# Estimates from a network trained on simulations for materials that may not exist

We ran ML-r2SCAN meta-GGA on BaSc4Al5 (P4/mmm) and found that its electron-phonon resistivity at 300 K is 33 μΩ·cm.
We ran ML-r2SCAN meta-GGA on HfSi (Pnma) and found that its electron-phonon resistivity at 300 K is 19 μΩ·cm.
We ran ML-r2SCAN meta-GGA on TiWTc (Cmcm) and found that its electron-phonon resistivity at 300 K is 6 μΩ·cm.
We ran ML-GGA-PBEsol on LiMn3 (P-62m) and found that its electron-phonon resistivity at 300 K is 90 μΩ·cm.
When MnCu4Au (F-43m) is calculated with ML-r2SCAN meta-GGA, the electron-phonon resistivity at 300 K is 11 μΩ·cm.
We ran ML-r2SCAN meta-GGA on ScPd2Ga (Fm-3m) and found that its electron-phonon resistivity at 300 K is 27 μΩ·cm.
When IrAl4Ge (I41/amd) is calculated with ML-GGA-PBEsol, the electron-phonon resistivity at 300 K is 16 μΩ·cm.
We ran ML-r2SCAN meta-GGA on Sn25Sb5Pt12Rh18 (P-6) and found that its electron-phonon resistivity at 300 K is 42 μΩ·cm.
We ran ML-r2SCAN meta-GGA on CuZn7 (P-6m2) and found that its electron-phonon resistivity at 300 K is 5 μΩ·cm.
When Fe7As16 (C2/m) is calculated with ML-PBEsol + SOC, the electron-phonon resistivity at 300 K is 108 μΩ·cm.
We ran ML-GGA-PBEsol on TiBBi (Cmmm) and found that its electron-phonon resistivity at 300 K is 19 μΩ·cm.
We ran ML-r2SCAN meta-GGA on LuPdP (P63/mmc) and found that its electron-phonon resistivity at 300 K is 37 μΩ·cm.